Estimated by a model fitted to DFT

crystal, space group, system, method, remark, result
baddeleyite-type HfO2, -, I-In pair (I_O–In_Hf), ML-predicted HSE06 hybrid DFT, -, association energy for E_F at the CBM (energy released on pairing) 0.71 eV
α-Al2O3, R-3c, Fe-Nb pair (Fe_Al–Nb_Al), estimated HSE06 hybrid DFT, -, association energy for neutral pair from neutral constituents (energy released on pairing) 1.86 eV
zinc-blende InP, F-43m, "Pt hopping between interstitial positions, +1 charge state", estimated r2SCAN meta-GGA, -, migration barrier 0.6 eV
rutile GeO2, P42/mnm, Ga on Ge's site next to Ti on Ge's site, ML-HSE06 hybrid DFT, -, association energy for Ga_Ge^{0} + Ti_Ge^{0} ⇌ (Ga_Ge-Ti_Ge)^{0} (energy released on pairing) 0.07 eV
diamond-cubic Ge, Fd-3m, vacancy-K pair (V_Ge–K_i), ML-estimated HSE06 hybrid DFT, -, association energy for V_Ge^{2-} + K_i^{+} ⇌ (V_Ge-K_i)^{-} (energy released on pairing) 1.17 eV
4H-SiC, P63mc, "migration of the Mo_Si–V_Si pair, -2 charge state", estimated HSE06 hybrid DFT, -, migration barrier 4.18 eV
Si2N2O, Cmc21, "In migration by the interstitial mechanism, orthorhombic, charge +3", ML-estimated r2SCAN meta-GGA, -, migration barrier 0.94 eV
SiO2, P3221, "Ga migration by the interstitial mechanism, α-quartz, charge +3", ML-estimated r2SCAN meta-GGA, -, migration barrier 0.2 eV
beta-Ga2O3, C2/m, As-Si pair (As_O–Si_Ga), ML-predicted HSE06 hybrid DFT, -, association energy for As_O^{-} + Si_Ga^{+} ⇌ (As_O-Si_Ga)^{0} (energy released on pairing) 0.45 eV
rhombohedral LiTaO3, R3c, "Sb hopping between interstitial positions, +5 charge state", ML-predicted HSE06 hybrid DFT, -, migration barrier 3.62 eV
zinc-blende SiGe, F-43m, "C on Si's site next to N on Ge's site, an ordered alloy", ML-estimated HSE06 hybrid DFT, -, association energy for neutral pair from neutral constituents (energy released on pairing) 0.37 eV
wurtzite AlN, P63mc, Sn on Al's site next to interstitial Co, ML-predicted HSE06 hybrid DFT, -, association energy for Sn_Al^{-} + Co_i^{0} ⇌ (Sn_Al-Co_i)^{-} (energy released on pairing) 0.99 eV
monoclinic ZrO2, P21/c, "Ti hopping between interstitial positions, neutral", ML-predicted HSE06 hybrid DFT, -, migration barrier 2.58 eV
wurtzite GaN, P63mc, Be-Ga pair (Be_i–Ga_i), ML-HSE06 hybrid DFT, -, association energy for Be_i^{2+} + Ga_i^{+} + 2 e⁻ ⇌ (Be_i-Ga_i)^{+} (energy released on pairing) 0.7 eV
bixbyite In2O3, Ia-3, interstitial Fe next to interstitial Mn, estimated HSE06 hybrid DFT, -, association energy for neutral pair from neutral constituents (energy released on pairing) 0.52 eV
diamond cubic Si, Fd-3m, N on Si's site next to interstitial Mn, estimated HSE06 hybrid DFT, -, association energy for neutral pair from neutral constituents (energy released on pairing) 2.29 eV
2H-WSe2, P63/mmc, Al-vacancy pair (Al_W–V_Se), estimated HSE06 hybrid DFT, shallow levels aren't counted, transition level ε(2-/3-) measured from the VBM 1.1 eV
HfSiO4, I41/amd, F on O's site next to Si on Hf's site, ML-HSE06 hybrid DFT, -, association energy for F_O^{+} + Si_Hf^{+} ⇌ (F_O-Si_Hf)^{2+} (energy released on pairing) 0.31 eV
wurtzite ZnO, P63mc, "migration of the C_O–V_O pair, -2 charge state", ML-estimated HSE06 hybrid DFT, -, migration barrier 2.89 eV
C, Fd-3m, Se on C's site next to a vacancy of C, surrogate HSE06 hybrid DFT, -, association energy for Se_C^{2+} + V_C^{-} ⇌ (Se_C-V_C)^{+} (energy released on pairing) 7.69 eV
hafnium zirconium oxide (HfZrO4), Pc, "K-F pair (K_Hf–F_i), ordered mixed crystal", estimated HSE06 hybrid DFT, -, association energy for K_Hf^{0} + F_i^{0} ⇌ (K_Hf-F_i)^{0} (energy released on pairing) 1.65 eV
ordered zinc-blende InGaAs2, P-4m2, "Fe hopping between interstitial positions, neutral", estimated r2SCAN meta-GGA, -, migration barrier 0.41 eV
zinc-blende GaAs, F-43m, Fe-N pair (Fe_Ga–N_As), ML-estimated HSE06 hybrid DFT, shallow levels aren't counted, transition level ε(0/-) measured from the VBM 0.37 eV
hexagonal BN, -, Ni-Li pair (Ni_B–Li_i), ML-HSE06 hybrid DFT, -, association energy for Ni_B^{2-} + Li_i^{0} ⇌ (Ni_B-Li_i)^{2-} (energy released on pairing) 3.41 eV